<!-- Be4OF6 (P63mc) ML-estimated out-of-plane lattice constant: 0.602 nm -->